# Output of a DFT surrogate for known or invented materials (not calculations)

We ran ML-r²SCAN on amorphous Si85Sc15 oxide (remark: a learned potential made the glass) and found that its per-atom formation energy is -3.0 eV/atom.
When melt-quenched amorphous 58SrO·42SiO2 is calculated with ML-r²SCAN (remark: a learned potential made the glass), the per-atom formation energy is -3.2 eV/atom.
We ran ML-r²SCAN on amorphous Sb64Al36 oxide (remark: a learned potential made the glass) and found that its per-atom formation energy is -2.2 eV/atom.
When melt-quenched amorphous Si0.63Mg0.37O1.353N0.185 is calculated with ML-r²SCAN (remark: a learned potential made the glass), the per-atom formation energy is -2.7 eV/atom.
When melt-quenched amorphous 73.4SiO2·20.9Ta2O5·5.7Al2O3 is calculated with ML-r²SCAN (remark: a learned potential made the glass), the per-atom formation energy is -2.9 eV/atom.
When amorphous Si66Al17La17 oxynitride with 26% N is calculated with ML-r²SCAN (remark: a learned potential made the glass), the per-atom formation energy is -2.6 eV/atom.
We ran ML-r²SCAN+D3 on melt-quenched amorphous Ga5Si52Se14S29 (remark: a learned potential made the glass) and found that its per-atom formation energy is -0.3 eV/atom.
We ran ML-r²SCAN+D3 on amorphous Ge21Si5S74 (remark: a learned potential made the glass) and found that its per-atom formation energy is -0.2 eV/atom.
When melt-quenched amorphous In6As21Se73 is calculated with ML-r²SCAN+D3 (remark: a learned potential made the glass), the per-atom formation energy is -0.1 eV/atom.
We ran ML-r²SCAN on melt-quenched amorphous 28.1Sc2O3·32.9SiO2·30.1SrO·8.9La2O3 (remark: a learned potential made the glass) and found that its per-atom formation energy is -3.4 eV/atom.
We ran ML-r²SCAN+D3 on melt-quenched amorphous Ge33As30Se37 (remark: a learned potential made the glass) and found that its per-atom formation energy is 0.0 eV/atom.
We ran ML-r²SCAN+D3 on melt-quenched amorphous Si23Se48S29 (remark: a learned potential made the glass) and found that its per-atom formation energy is -0.3 eV/atom.
We ran ML-r²SCAN+D3 on melt-quenched amorphous Si27As20Se46S7 (remark: a learned potential made the glass) and found that its per-atom formation energy is -0.3 eV/atom.
We ran ML-r²SCAN on amorphous Si49Al44La7 oxynitride with 18% N (remark: a learned potential made the glass) and found that its per-atom formation energy is -2.7 eV/atom.
We ran ML-r²SCAN+D3 on melt-quenched amorphous Ge36Si11Te48S5 (remark: a learned potential made the glass) and found that its per-atom formation energy is 0.0 eV/atom.
We ran ML-r²SCAN on amorphous Si52Al35Y13 oxynitride with 12% N (remark: a learned potential made the glass) and found that its per-atom formation energy is -2.8 eV/atom.